These calculated values have been blurred a little, so none is exact

Q: What does approximate HSE06 give for Mg on Zn's site next to a vacancy of In in crystalline InGaZnO4, with Ga and Zn ordered in rows (remark: the host may rearrange around Mg_Zn–v_In(0); Mg_Zn–v_In can rearrange into a lower defect; the host may rearrange around v_In(0))?
A: The binding energy (attraction positive) for Mg_Zn(0) + v_In(0) → Mg_Zn–v_In(0) is -0.49 eV.

Q: What does approximate HSE06 give for Zr at a site normally held by Hf immediately neighbouring one H atom in an interstitial position in monoclinic HfO2?
A: The complex binding energy for total charge +1 is -0.1 eV.

Task: estimate the approximate HSE06 result for a complex of a calcium atom occupying an aluminum site and zirconium replacing an aluminum atom in α-Al2O3.
Answer: binding energy (positive if they attract) (between neutral defects) 6.01 eV

Task: estimate the approximate HSE06 result for the Be_Si substitutional defect adjacent to a single F interstitial in 4H-SiC [P63mc] (remark: Be_Si–F_i can rearrange into a lower defect).
Answer: binding energy (attraction positive) for Be_Si(-1) + F_i(+1) → Be_Si–F_i(0) 2.98 eV

Q: What does approximate HSE06 give for a S_N substitution beside magnesium substituting for gallium in wurtzite GaN?
A: The binding energy for E_F pinned at the valence band's top is 0.69 eV.

Q: What does approximate HSE06 give for selenium in place of one silicon atom next to interstitial nickel in Si-I?
A: The binding energy (attraction positive) for Se_Si(+2) + Ni_i(0) → Se_Si–Ni_i(+2) is 0.03 eV.

Q: What does approximate HSE06 give for Zn at a site normally held by Al with Mg at a site normally held by Al as its nearest neighbour in w-AlN?
A: The association energy for Mg_Al(0) + Zn_Al(0) → Mg_Al–Zn_Al(0) is 0.28 eV.

Q: What does approximate HSE06 give for a complex of a vacant Ga site and an extra, interstitial H atom in zinc-blende GaAs (remark: v_Ga–H_i can rearrange into a lower defect; v_Ga can rearrange into a lower defect)?
A: The binding energy at E_F = the conduction band's bottom is 1.2 eV.